Surrogate-model predictions

W2C(101) (Pbcn)/PtAl(111) (P213) interface | ML-r2SCAN+rVV10 | work of separation per unit area 4.4 J/m2
TiSi2(001) (Fddd)/KNO3(11-20) (R3m) interface | ML-r2SCAN+rVV10 (remark: this method failed a lab check: work of separation) | work of separation per unit area 1.3 J/m2
Co(100) (Fm-3m)/LuNbO4(110) (C2/c) interface | ML-r2SCAN+rVV10 (remark: this method failed a lab check: work of separation) | work of separation per unit area 1 J/m2
TiC(100) (Fm-3m)/BaHCl(001) (P4/nmm) interface | ML-r2SCAN+rVV10 (remark: this method failed a lab check: work of separation) | work of separation per unit area 0.5 J/m2